Machine-learning estimates, not calculations

{"formula": "monoclinic HfO2", "case": "complex of carbon in place of one hafnium atom and substitutional lithium on the hafnium sublattice", "xc": "ML-estimated HSE06", "binding energy (positive if they attract) (Fermi level at the conduction band's bottom) [eV]": -1.56}